Output of a DFT surrogate for materials that may not exist

When GeAsS [P21/m, #11] is calculated with ML-HSEsol, the crystal density is 4.3 g/cm3.
We ran ML-r²SCAN+rVV10 on BaYAgTe3 [P21/m] and found that its crystal density is 6.0 g/cm3.
When ThCa2Si2 [P4/nmm, #129] is calculated with ML-r²SCAN, the crystal density is 4.5 g/cm3.
When NbMnFeCo [F-43m, #216] is calculated with ML-r²SCAN, the crystal density is 8.3 g/cm3.
When NaHfGe [P4/nmm] is calculated with ML-r²SCAN, the crystal density is 6.6 g/cm3.
We ran ML-r²SCAN+rVV10 on BaHgO2 [Pnma, #62] and found that its crystal density is 7.9 g/cm3.
We ran ML-HSE06 on Li7TiP4 [P-43m, #215] and found that its crystal density is 1.8 g/cm3.
We ran ML-r²SCAN on K3Tc2O7 [I4/mmm, #139] and found that its crystal density is 4.5 g/cm3.